At the ML-r2SCAN+rVV10 level, MgCd3Cl8 in P-1 shows a hole effective mass of 3 mₑ.
At the ML-DFT (r2SCAN) level, Sc5PtAg4 in P4/mmm shows a plasma frequency of 5.0 eV.
At the ML-r2SCAN+rVV10 with HSE06 band edges level, Mg on Cu's site in Cu2ZnSiTe4 in I-42m (in the growth that favours it most) (remark: further charges may be stable) shows a formation energy (E_F = E_g/2) of 0.9 eV.
At the ML-DFT (r2SCAN) level, a (100)-oriented Pu2Ir2Zn surface in Immm shows an E_ad of N using r²SCAN of -1.1 eV.
At the ML-r2SCAN with hybrid band edges level, the GaAs–a-Al0.6Hf0.4O1.7 interface (remark: a learned potential made the glass; this method failed a lab check) shows an electron injection barrier of 2.3 eV.
According to ML-DFT (r2SCAN), a (0001)-oriented BiZrNbO6 surface in P-31c has an E_vac − E_VBM of 5.7 eV.
At the ML-r2SCAN+rVV10 level, Sc0.55Hf0.45O1.01N0.48 glass (remark: a learned potential made the glass) shows a dens. of 6.8 g/cm3.
According to ML-HSE06 with spin–orbit coupling, In0.0625Al0.875Ga0.0625As/In0.5Ga0.5As0.125P0.875 on GaAs(001) (remark: this method failed a lab check) has a conduction band offset E_c(In0.5Ga0.5As0.125P0.875) − E_c(In0.0625Al0.875Ga0.0625As) of -0.1 eV.
At the ML-DFT (r2SCAN) level, a-HfO2 with an AgIn metal gate (remark: a learned potential made the glass; this method failed a lab check) shows an effective work function of the metal on the dielectric of 4.0 eV.
According to ML-DFT (r2SCAN), a (011)-oriented Li2PdO2 surface in Immm has an E_vac − E_VBM of 3.8 eV.
According to an ML model of the study of adsorption in HSE06+D4 (starting from r2SCAN's structures), a (001)-oriented WO2 surface in P42/mnm has a HSE06-D4 adsorption energy of H2O of -1.2 eV.
At the ML-r2SCAN+rVV10 level, AlF3(10-14)/AlN(10-10) (remark: this method failed a lab check) shows an interface separation energy of 1.8 J/m².